Al0.0625Ga0.9375As/InAs on GaAs(001); ML-HSE06+SOC (remark: this method failed a lab check); barrier height for holes going from the first layer to the second layer -0.38 eV
Al0.5Ga0.5As0.875Sb0.125/Al0.5Ga0.5As0.75P0.25 (substrate: InP(001)); ML-HSE06+SOC (remark: this method failed a lab check); barrier height for holes going from the first layer to the second layer 0.15 eV
SiGe (Ge content 93.75%)/AlAs (substrate: Si0.75Ge0.25(110)); ML-HSE06+SOC (remark: this method failed a lab check); barrier height for holes going from the first layer to the second layer 1.21 eV
InAs/In0.6875Al0.1875Ga0.125As0.75Sb0.25 (substrate: InP(001)); ML-HSE06+SOC (remark: this method failed a lab check); barrier height for holes going from the first layer to the second layer -0.16 eV